Output of a DFT surrogate for real and hypothetical materials (not first-principles results):

Calculations on La5Se4 [R-3m] with ML-r²SCAN yield an unscreened plasma energy (minimum over polarisation directions) of 2.13 eV.

With ML-r²SCAN, we obtain for SrCu2Ge2 [I4/mmm] an unscreened plasma energy (minimum over polarisation directions) of 5.41 eV.

With ML-r²SCAN, we obtain for Y3HfZr3C4N4 [Amm2] an unscreened plasma energy (minimum over polarisation directions) of 1.98 eV.

Calculations on CrHf2C3 [P21/c] with ML-r²SCAN yield an unscreened plasma energy (minimum over polarisation directions) of 1.95 eV.

With ML-r²SCAN, we obtain for Zr2Cu2Bi [P4/mbm] an unscreened plasma energy (minimum over polarisation directions) of 2.09 eV.

Calculations on Hf5Ti2Al [I4/mmm] with ML-r²SCAN yield an unscreened plasma energy (minimum over polarisation directions) of 2.53 eV.

Calculations on Sr2RhZn2 [C2/m] with ML-r²SCAN yield an unscreened plasma energy (minimum over polarisation directions) of 2.32 eV.

Calculations on PdSIn5 [P4/mmm] with ML-r²SCAN yield an unscreened plasma energy (minimum over polarisation directions) of 5.32 eV.

With ML-r²SCAN, we obtain for ordered LaIn3.5Al1.5 [P2/m] an unscreened plasma energy (minimum over polarisation directions) of 3.43 eV.

Calculations on Ti2Ni9Sn [P4/mmm] with ML-r²SCAN yield an unscreened plasma energy (minimum over polarisation directions) of 1.54 eV.

With ML-r²SCAN, we obtain for Mg2TiGa6 [Immm] an unscreened plasma energy (minimum over polarisation directions) of 3.29 eV.

Calculations on Ti5CoC4 [C2/m] with ML-r²SCAN yield an unscreened plasma energy (minimum over polarisation directions) of 1.66 eV.